Surrogate-model predictions

At the ML-estimated HSE level, the Hf vacancy neighboring Mn at an interstitial site in monoclinic hafnia [P2₁/c, no. 14] shows a binding energy (positive if they attract) (v_Hf(-4) + Mn_i(0) → v_Hf–Mn_i(-4)) of 1.72 eV.